Estimates, from a fitted model

So the ML-estimated coefficient of thermal conductivity of Cu0.55Ag0.36Tl0.04InTe2 is 0.00317 W/(cm K).

The material of interest, PrK2Br5, has an ML-estimated total thermal conductivity of 0.71 W/(m K).

Likewise, TaCaO possesses an ML-estimated coefficient of thermal conductivity of 0.11 W/(cm K).

Yb3Ga1.25Au3.75O12 (room temperature) — ML-estimated thermal conductivity: 0.0247 W/(cm K)

At room temperature, InRb2SiAsS7 has an ML-estimated thermal conductivity of 0.00453 W/(cm K).

Just to confirm, the room-temperature ML-estimated room-temperature thermal conductivity of BeGeP2 is 50 W/(m K).

The ML-estimated thermal conductivity k of LiCrSe2 is generally given as 0.69 W/(m K).

Specification: ML-estimated room-temperature thermal conductivity of NbEu3O7, 2.00 W/(m K)

Example 2.3. TiS4 has an ML-estimated coefficient of thermal conductivity of 0.035 W/(cm K).